Formula & Space group & Case & Theory & Remark & Result \\
\hline
Li3BO3 & P21/c & - & ML-GW (G0W0@r2SCAN) & - & predicted E$_{gap}$ 9.17 eV \\
strontium aluminum oxide SrAl$_2$O$_4$ & P42$_1$2, #90 & (0 0 1) slab & an ML model of the study of adsorption in HSE06+D4 (starting from r2SCAN's structures) & - & ΔE$_{ads}$ of F (HSE06-D4) -0.29 eV \\
amorphous Ta43Al32Hf25 oxide & - & - & ML-r2SCAN+rVV10 & a learned potential made the glass & elastic modulus (E) 118 GPa \\
Mg$_3$Sc$_2$Si$_3$O$_{12}$ & C2, #5 & neutral scandium vacancy, Sc-rich conditions & ML-DFT-r2SCAN & - & ΔE$_f$ 15.15 eV \\